Approximate values from a learned model for known or invented materials.

We ran ML-r2SCAN+rVV10 on Si₁₀As₂P₃Cl₂₅(100) surface [P1, No. 1] (from the bulk band edges) and found that its ionization potential is 6.58 eV.
We ran ML-DFT-r2SCAN on the interface between MgRu and a-HfO₂, with 2 O/nm² at the interface (remark: a learned potential made the glass) and found that its unrelaxed work of separation is 3.13 J/m².
When Ir₃Sn₄(101) surface [Pnma, No. 62] is calculated with ML-RPBE, the adsorption energy of H by RPBE is -0.41 eV.
We ran ML-r2SCAN+U on Ca5Y8Ni4O21 [P-1] and found that its hole mass is 4.3 m_e.